Formula & Space group & Method & Incompressibility [GPa] \\
\hline
cubic Sm2MgSe4 & Fd-3m & ML-r2SCAN+rVV10 & 56 \\